Machine-learning estimates, not calculations

monoclinic HfO2 (P21/c), 1NN complex of Al substituting for Hf with the Re_Hf substitutional defect by estimated HSE06 (remark: shallow levels aren't counted) → location of ε(+1/0) above the valence band edge 2.92 eV
beta-SiC, C_Si-Ge_C complex by ML-predicted HSE06 (remark: shallow levels aren't counted) → ε(+1/0) − E_V 0.64 eV
wurtzite GaN, Co_i-Ga_i complex by estimated HSE06 (remark: shallow levels aren't counted) → transition level above valence band (+5/+4) 0.51 eV
c-Si, Cl_i-Na_i pair by surrogate HSE06 (remark: shallow levels aren't counted) → +2/+1 level, VBM-referenced 0.7 eV